Estimates for ideal, clean interfaces

Compound	Method	Remark	Work of separation [J/m²]
P6/mmm SrPd5(10-10) deposited on I-42d CuInSe2(110)	surrogate r2SCAN+rVV10	this method failed a lab check: work of separation	1.9
P-62m Pd2Si(11-21) on I4/mcm Nb5Si3(110)	surrogate r2SCAN+rVV10	-	3.7
Pm-3m SrTl(100) deposited on I41/amd Sn(100)	surrogate r2SCAN+rVV10	-	1.5
Pm-3n Nb3Pt(110) deposited on Pm-3m RuAl(110)	surrogate r2SCAN+rVV10	-	4.7
Fm-3m LaTe(100) deposited on F-43m YPtSb(110)	surrogate r2SCAN+rVV10	this method failed a lab check: work of separation	1.5
Fd-3m LaRu2(110) on Fm-3m BaO(100)	surrogate r2SCAN+rVV10	this method failed a lab check: work of separation	1.4
I4/mmm TiAl3(112) deposited on P-31m CaSb2O6(10-12)	surrogate r2SCAN+rVV10	this method failed a lab check: work of separation	2.2
Fm-3m Ag(111) on R-3 CrI3(0001)	surrogate r2SCAN+rVV10	this method failed a lab check: work of separation	0.5
P63/mmc WSe2(0001) deposited on R-3m KLaO2(0001)	surrogate r2SCAN+rVV10	-	0.2
Cmcm Al2TiO5(010) deposited on Fm-3m SrF2(110)	surrogate r2SCAN+rVV10	-	0.9
P-3m1 Nd2O2Se(0001) deposited on R-3m CuInO2(01-12)	surrogate r2SCAN+rVV10	-	1.2
Cmcm CrB(111) deposited on Pnma Cr3C(001)	surrogate r2SCAN+rVV10	-	6.3
R-3 MgPSe3(0001) deposited on Pmc21 InGaN2(010) [wurtzite (10-10)]	surrogate r2SCAN+rVV10	-	0.6
interface between Ta(110) and Zr-terminated orthorhombic perovskite-type SrZrO3(010)	surrogate r2SCAN+rVV10	this method failed a lab check: a work of adhesion's change between two substrates	2
Pnma BaCu2Se2(101) on P-3m1 CaZn2As2(0001)	surrogate r2SCAN+rVV10	-	0.8
P63/mmc Mg(0001) on R-3m Ca2PI(0001)	surrogate r2SCAN+rVV10	this method failed a lab check: work of separation	0.2
R-3m PtCoO2(0001) deposited on I4/mcm W5Si3(110)	surrogate r2SCAN+rVV10	-	6.6
I4/mmm Ca4Bi2O(001) deposited on Pnma SrGd2O4(001)	surrogate r2SCAN+rVV10	-	0.7
Cmc21 BaMgF4(010) deposited on Pnma SrSnO3(001)	surrogate r2SCAN+rVV10	-	1
I-43d Y2C3(110) deposited on Pm-3m Pd3Sn(110)	surrogate r2SCAN+rVV10	-	3.2
Ibam Ti6Ge5(110) deposited on P21/m HfSe3(001)	surrogate r2SCAN+rVV10	this method failed a lab check: work of separation	1.9
I41/amd NbBO4(100) deposited on Immm Rb2PtS2(011)	surrogate r2SCAN+rVV10	-	0.5
Pnnm Ti2Se(010) on P63mc InN(10-10)	surrogate r2SCAN+rVV10	this method failed a lab check: work of separation	2.9
Pm-3m Ti3AlN(100) deposited on Fm-3m LaP(100)	surrogate r2SCAN+rVV10	this method failed a lab check: work of separation	2.6